Estimated by a model fitted to DFT

CuPd(110) on Al2O3(100) (β-gallia structure)
functional: ML-estimated r2SCAN+rVV10
remark: this method failed a lab check: a work of adhesion's change between two substrates
work of separation: 0.78 J/m²

LuVO4 (110) on top of 4H SiC (10-10)
functional: ML-estimated r2SCAN+rVV10
work of separation: 2.14 J/m²